Learned estimates of DFT results for possibly hypothetical materials (not first-principles results)

monoclinic FeSbO2At [P21/m] by ML-r2SCAN+rVV10 -> electron effective mass 5.5 mₑ
monoclinic Rb2Li3Br5 [C2/m] by ML-r2SCAN+rVV10 -> electron effective mass 0.39 mₑ
monoclinic Hg2Nb2O7 [C2/c] by ML-r2SCAN+U -> electron effective mass 0.73 mₑ
Ag2AlBTe4 [I-4] by ML-r2SCAN+rVV10 -> electron effective mass 0.30 mₑ
Nd3CuSiS7 [P63] by ML-DFT-r2SCAN -> electron effective mass 0.80 mₑ
monoclinic LiAl2Te3I [Cm] by ML-r2SCAN+rVV10 -> electron effective mass 0.41 mₑ
Li3MnAl2NbO7 [R3m] by ML-r2SCAN+U -> electron effective mass 2.04 mₑ
CrSnF4 [I41md] by ML-r2SCAN+U -> electron effective mass 1.57 mₑ
orthorhombic Ba4Sc2Hf2O11 [Cmc21] by ML-DFT-r2SCAN -> electron effective mass 0.90 mₑ
Hf2N2S [Immm] by ML-DFT-r2SCAN -> electron effective mass 0.60 mₑ
rhombohedral Mg6Bi2Sb5Rh3O24 [R3m] by ML-DFT-r2SCAN -> electron effective mass 1.00 mₑ
orthorhombic Te2PdO4 [Pbam] by ML-DFT-r2SCAN -> electron effective mass 1.21 mₑ
triclinic PdSc2AlO6 [P1] by ML-r2SCAN+U -> electron effective mass 5.5 mₑ
tetragonal Na3PS4 [P-421c] by ML-DFT-r2SCAN -> electron effective mass 0.73 mₑ
Cu2InBSe4 [I-42m] by ML-DFT-r2SCAN -> electron effective mass 0.107 mₑ
rhombohedral ZrCa(BO3)2 [R-3] by ML-DFT-r2SCAN -> electron effective mass 2.11 mₑ